## cubic RuB₆₄ (space group P4̄3m, No. 215)
ML-DFT-HSE06 results
predicted VBM–CBM gap: 1.10 eV

## amorphous Co42B19Fe21Nb18
ML-DFT-r2SCAN results
remark: a learned potential made the glass; the modulus is about 15% above a fully relaxed glass's
E: 177 GPa

## monoclinic Na₂NiHfO₄ (space group P2/m, No. 10), at T = 300 K
ML-DFT-r2SCAN results
isotope-pure lattice thermal conductivity (LTC): 7.3 W/m·K

## orthorhombic Rb₇InTe₄ (space group Ccce, No. 68), (010)-oriented surface
ML-r²SCAN+rVV10 results
surface energy γ: 0.23 J m⁻²

## Se₀.₆₆Sb₀.₁₉As₀.₁₅ glass
ML-r²SCAN+rVV10 results
remark: a learned potential made the glass
mass density: 4.82 g/cm3

## Hg₀.₀₆₂₅Cd₀.₉₃₇₅S/In₀.₃₇₅Al₀.₆₂₅As₀.₄₃₇₅Sb₀.₅₆₂₅ on a (001) InP substrate
ML-HSE06 with spin–orbit coupling results
remark: this method failed a lab check
valence-band offset (Hg₀.₀₆₂₅Cd₀.₉₃₇₅S minus In₀.₃₇₅Al₀.₆₂₅As₀.₄₃₇₅Sb₀.₅₆₂₅): -1.69 eV

## Co(0001)/orthorhombic perovskite-type LaScO₃(001) stack
ML-r²SCAN+rVV10 with HSE06 band edges results
electron Schottky barrier: 2.25 eV

## Ag7B3Pd18 (space group I4122)
ML-DFT-r2SCAN results
bulk modulus B: 158 GPa

## beta-Mg₂V₂O₇
ML-DFT-r2SCAN results
bulk modulus B: 91 GPa

## orthorhombic KTi₂N₃ (space group Cmc2₁, No. 36)
ML-DFT-r2SCAN results
enthalpy of formation: -1.41 eV atom⁻¹

## CaF₂(110) (Fm3̄m) on a RuTe₂(110) (Pa3̄) substrate
ML-r²SCAN+rVV10 with HSE06 band edges results
valence-band offset (CaF₂ minus RuTe₂): -4.25 eV

## monoclinic Fe₃Ru₃Pd₂ (space group P2/m, No. 10), (001)-oriented surface
ML-RPBE results
hydrogen adsorption energy calculated with the RPBE functional: -0.10 eV